# Learned estimates of DFT results (not simulated directly)

Calculations on monolayer HfS2 on VN(100) with ML-r2SCAN+rVV10 yield an ideal work of separation (unrelaxed) of 0.75 J m-2.
Calculations on the Mg₂Si₅N₃ (01-18) surface (R-3m) with ML-DFT-r2SCAN yield an E_surf of 1.30 J m-2.
Calculations on the In₀.₃₁₂₅Ga₀.₆₈₇₅As/AlP heterojunction, strained to AlP (110) with ML-HSE06+SOC (remark: this method failed a lab check) yield a conduction band offset Ec(AlP) − Ec(In₀.₃₁₂₅Ga₀.₆₈₇₅As) of 0.01 eV.
With ML-r2SCAN+rVV10, we obtain for the (001) surface of In2Ga3Sb3S3 (Pmm2) an E_surf of 0.50 J m-2.
With ML-DFT-r2SCAN, we obtain for RbBPtO3 (C2/m) a hole effective mass mh* of 3.4 m₀.
With ML-DFT-r2SCAN, we obtain for MnZrPd₂ (Amm2) a Drude plasma frequency of 3.54 eV.
With ML-DFT-PBEsol, we obtain for NaHf2Be3 (R-3m) a bulk modulus of 40.1 GPa.
With ML-r2SCAN with HSE06 band edges, we obtain for an oxygen interstitial (Oᵢ) in La₂ZrO₅ (Pmmn) (remark: further charges may be stable) a (0/1+) defect level above the top of the valence band of 0.74 eV.
Calculations on a film of largely disordered PtZr on amorphous HfSiO₄, with 7 O/nm² at the interface with ML-DFT-r2SCAN (remark: a learned potential made the glass; this method failed a lab check) yield an effective work function (EWF) of 4.27 eV.
With ML-r2SCAN+rVV10, we obtain for the Ce₂PuBr₈ (001) surface (C2/m) an E_surf of 0.21 J m-2.
Calculations on a neutral O vacancy in AsCr(SO4)2 (P-3) (O-rich) with ML-r2SCAN+U yield a defect formation energy of 2.86 eV.
Calculations on InSnBi (R3m) with ML-r2SCAN+rVV10 yield a Drude plasma frequency of 6.16 eV.
Calculations on the (0001) surface of Nb10Ge6B (P-31m) with ML-DFT-PBEsol yield a work function φ of 3.73 eV.
With ML-DFT-r2SCAN, we obtain for a neutral oxygen-site vacancy (V_O) in Rb₂Nb₃O₅Cl₇ (C2/c) (O-rich) a defect formation energy of 5.05 eV.
With ML-DFT-r2SCAN, we obtain for GdZrO₃Cl (P-1) an electronic contribution to the dielectric constant from r2SCAN of 4.09.
Calculations on CsAcP₆PtS₁₉ (C2/m) with ML-r2SCAN+rVV10 yield a hole effective mass mh* of 3.8 m₀.